Estimates, from a fitted model

Table. ML-estimated average volume per atom [Å³].
cesium rubidium indium fluoride Cs₂RbInF₆ (Fm-3m): 20.9
PbCo2(VO4)2: 12.49
titanium manganese germanide TiMn₆Ge₆: 13.92
Mn-Ru compound MnRu: 13.37
Ba2CuIr2O6: 14.09
RbCaSbO₄ (Pnma): 15.99
S₅Sb₃: 24.3
barium strontium molybdenum oxide Ba₀.₈₄Sr₀.₁₆MoO₄: 16.22